Approximate values from a learned model for real and hypothetical materials (not simulated directly)

Q: What does ML-r²SCAN give for Ca8Pd5Au (I-4)?
A: The DOS at EF is 0.384 per eV per atom.

Task: estimate the ML-r²SCAN result for NiGe2P3 (Imm2).
Answer: DOS at EF 0.239 per eV per atom

Q: What does ML-r²SCAN give for Hf₂MnGa₃ (P6₃/mmc)?
A: The DOS at EF is 0.459 per eV per atom.

Task: estimate the ML-r²SCAN result for Si₄Ga₅ (I4/mmm).
Answer: DOS at EF 0.280 per eV per atom